BL CaI2O4 | ML-r²SCAN+rVV10 (remark: this method failed a lab check) | work of separation 0.448 J/m²
BL TiTe | ML-r²SCAN+rVV10 (remark: this method failed a lab check) | work of separation 0.397 J/m²
bilayer AgTe2I | ML-r²SCAN+rVV10 (remark: this method failed a lab check) | work of separation 0.316 J/m²
bilayer CoSbS3 | ML-r²SCAN+rVV10 (remark: this method failed a lab check) | work of separation 0.412 J/m²
BL BiSbTe3 | ML-r²SCAN+rVV10 (remark: this method failed a lab check) | work of separation 0.308 J/m²
BL SbBiO3 | ML-r²SCAN+rVV10 (remark: this method failed a lab check) | work of separation 0.403 J/m²
BL VTe2 | ML-r²SCAN+rVV10 (remark: this method failed a lab check) | work of separation 0.361 J/m²
bilayer LuAsS4 | ML-r²SCAN+rVV10 (remark: this method failed a lab check) | work of separation 0.239 J/m²
BL PdAsSe | ML-r²SCAN+rVV10 (remark: this method failed a lab check) | work of separation 0.461 J/m²
bilayer Bi2SO6 | ML-r²SCAN+rVV10 (remark: this method failed a lab check) | work of separation 0.433 J/m²
BL MnCoTe4 | ML-r²SCAN+rVV10 (remark: this method failed a lab check) | work of separation 0.512 J/m²
BL HfNI | ML-r²SCAN+rVV10 (remark: this method failed a lab check) | work of separation 0.277 J/m²